compound; space group; functional; νd
CaAgYF6; P-31c; ML-r²SCAN shifted to the HSE06 gap; 74
CdAcAlS4; P21/m; ML-r²SCAN+rVV10 shifted to the HSE06 gap; 17.8
C2H10ZrN; P2_1/c; ML-r²SCAN+rVV10 shifted to the HSE06 gap; 21.7
Sr2La2Y9Sc3O23; P-1; ML-r²SCAN shifted to the HSE06 gap; 42.7
Rb2CdBr4; P21/c; ML-r²SCAN+rVV10 shifted to the HSE06 gap; 29.1
Rb2LiAgH3Cl3; C222_1; ML-r²SCAN+rVV10 shifted to the HSE06 gap; 34.9
TlSr2YBr8; P2/m; ML-r²SCAN+rVV10 shifted to the HSE06 gap; 26.2
KCeP4O12; P2_1/c; ML-r²SCAN+U shifted to the HSE06 gap; 95
BCrCl6; C2; ML-r²SCAN+U+rVV10 shifted to the HSE06 gap; 23.3
CdBr2; Ibam; ML-r²SCAN shifted to the HSE06 gap + spin-orbit coupling; 22.4
C12H11ClN2O3; P2_1; ML-r²SCAN+rVV10 shifted to the HSE06 gap; 19.0
Si9H16N2O7S; P2_1; ML-r²SCAN+rVV10 shifted to the HSE06 gap; 45.4
Ra2NiSO6; Fm-3m; ML-r²SCAN+U shifted to the HSE06 gap; 32.7
Ca3Ga2Ge3O12; Ia-3d; ML-r²SCAN shifted to the HSE06 gap; 51.3
Tl2CaPbCl6; P2_1/c; ML-r²SCAN+rVV10 shifted to the HSE06 gap; 24.1
C8H20ClWNO3; C2; ML-r²SCAN+rVV10 shifted to the HSE06 gap; 31.6
ScPS4; I4_1/acd; ML-r²SCAN shifted to the HSE06 gap; 10.9
Ba2YSbO6; P2_1/c; ML-r²SCAN with independent particles and HSE06's gap; 45.9
Ba12Si4Ru6O35; Pnna; ML-r²SCAN shifted to the HSE06 gap; 10.2
Na2TeO4; P2_1/c; ML-r²SCAN+rVV10 shifted to the HSE06 gap; 31.2
Be2GeS4; Pnma; ML-r²SCAN shifted to the HSE06 gap; 19.2
Cs3Sc2Cl9; R-3c; ML-r²SCAN+rVV10 shifted to the HSE06 gap; 36.7
K2Pt3S4; Fmmm; ML-r²SCAN+rVV10 shifted to the HSE06 gap; 7.9
C6H3O4N2Cl; P2_1/c; ML-r²SCAN+rVV10 shifted to the HSE06 gap; 10.8